formula, space group, system, theory, ionization energy [eV]
(1 1 0)-oriented CuCrTaO6 surface, P4_2nm, from the bulk band edges, ML-r²SCAN, 6.8
(1 0 0)-oriented La9ZnFe3B3S22 surface, Cmc2_1, from the bulk band edges, ML-HSE, 4.9